Y4Mn2O (I4/mmm); ML-PBEsol; phonon-limited resistivity at 300 K: 142 μΩ cm
CoNiPd4 (C2/m); ML-r2SCAN; phonon-limited resistivity at 300 K: 4.3 μΩ cm